Surrogate-model predictions for known or invented materials (not simulated directly):

crystal  symmetry  method  remark  result
InAlAs2–amorphous Si0.5Zr0.5O1.71N0.19 interface  -  ML-r2SCAN with hybrid band edges  a learned potential made the glass; this method failed a lab check  electron barrier 1.89 eV
tetragonal Fe5Zn2Zr18B3  P-4m2  ML-DFT-r2SCAN  -  formation energy -0.16 eV per atom